{"compound": "CrVGeO6", "space_group": "P42nm", "method": "ML-r²SCAN+U", "universal elastic anisotropy index": 1.72}
{"compound": "ordered La2GeTe0.5S0.5", "space_group": "P2", "method": "ML-r²SCAN+rVV10", "universal elastic anisotropy index": 0.97}
{"compound": "NaMo2O4", "space_group": "C2/c", "method": "ML-r²SCAN+U", "universal elastic anisotropy index": 3.2}
{"compound": "Na3CaAg", "space_group": "Cm", "method": "ML-r2SCAN", "universal elastic anisotropy index": 1.99}
{"compound": "Mn33Zn2Ni4Au25", "space_group": "P-6c2", "method": "ML-r2SCAN", "universal elastic anisotropy index": 0.38}
{"compound": "PtPd9Ga2", "space_group": "P4/mmm", "method": "ML-r2SCAN", "universal elastic anisotropy index": 1.59}
{"compound": "V3Rh5", "space_group": "Amm2", "method": "ML-r2SCAN", "universal elastic anisotropy index": 0.204}
{"compound": "Sn2(TeO4)3", "space_group": "Iba2", "method": "ML-r²SCAN+U", "universal elastic anisotropy index": 0.81}
{"compound": "La2PtAl7", "space_group": "I41md", "method": "ML-r2SCAN", "universal elastic anisotropy index": 0.143}
{"compound": "Rb2Hg3I8", "space_group": "Cm", "method": "ML-r²SCAN+rVV10", "universal elastic anisotropy index": 0.90}
{"compound": "Zr2Hg3Al4Sn", "space_group": "P-4m2", "method": "ML-r2SCAN", "universal elastic anisotropy index": 0.45}
{"compound": "KTbSe2", "space_group": "R-3m", "method": "ML-r²SCAN+rVV10", "universal elastic anisotropy index": 0.58}
{"compound": "TaBr4F", "space_group": "I-4", "method": "ML-r²SCAN+rVV10", "universal elastic anisotropy index": 2.11}
{"compound": "Mg2GeSiP4", "space_group": "I-4", "method": "ML-r²SCAN+rVV10", "universal elastic anisotropy index": 0.88}
{"compound": "TiNbAlB6", "space_group": "I-4m2", "method": "ML-r²SCAN+rVV10", "universal elastic anisotropy index": 0.40}
{"compound": "RuPd2Cu", "space_group": "P3m1", "method": "ML-r2SCAN", "universal elastic anisotropy index": 0.90}
{"compound": "ordered In0.25Ga0.75AgPdS4", "space_group": "P1", "method": "ML-r2SCAN", "universal elastic anisotropy index": 0.97}
{"compound": "In2Cu3Ni", "space_group": "P63/mmc", "method": "ML-r2SCAN", "universal elastic anisotropy index": 0.151}
{"compound": "SrSnS3", "space_group": "Cmcm", "method": "ML-r2SCAN", "universal elastic anisotropy index": 0.50}
{"compound": "YZn2Au2Ga2", "space_group": "R-3m", "method": "ML-r2SCAN", "universal elastic anisotropy index": 2.26}
{"compound": "GaAl7N8", "space_group": "Cmcm", "method": "ML-r2SCAN", "universal elastic anisotropy index": 0.079}
{"compound": "CaNi(SO4)2", "space_group": "R-3", "method": "ML-r²SCAN+U", "universal elastic anisotropy index": 0.68}
{"compound": "Ba8Mn3RuO16", "space_group": "I4/mmm", "method": "ML-r²SCAN+U", "universal elastic anisotropy index": 0.29}
{"compound": "Sr2CuRuO6", "space_group": "I4/m", "method": "ML-r2SCAN", "universal elastic anisotropy index": 0.53}